Predictions of a model fitted to DFT (not first-principles results).

We ran ML-r2SCAN meta-GGA on Co4RhPt3 (C2/m) and found that its estimated electronic band gap is 0.00 eV.
We ran ML-r2SCAN meta-GGA on Ca2Pt2Sn (Immm) and found that its plasma energy is 4.62 eV.